formula  space group  method  theoretical maximum power conversion efficiency of a 0.5 μm thick solar cell from direct absorption [%]
trigonal Ca2 Ra1 S3  P-3, No. 147  ML-r²SCAN+rVV10 shifted to the HSE06 gap  0.6
triclinic Cd3 Ge1 Li2 S2 Se1 Te3  P1, No. 1  ML-r²SCAN+rVV10 shifted to the HSE06 gap  21.5